Machine-learning estimates, not calculations

hexagonal close-packed Os(10-10)/orthorhombic CaH2(001) interface
functional: ML-estimated r²SCAN+rVV10
remark: this method failed a lab check: work of separation
separation work: 1.91 J/m²

cubic LaB6(111)/orthorhombic CaTi2O4(010) interface
functional: ML-estimated r²SCAN+rVV10
separation work: 1.67 J/m²